# Values estimated by a neural network for known or invented materials (not simulated directly)

We ran ML-DFT (r2SCAN) on crystalline Ca on amorphous SiO2 (remark: a learned potential made the glass) and found that its unrelaxed work of separation is 3.4 J/m².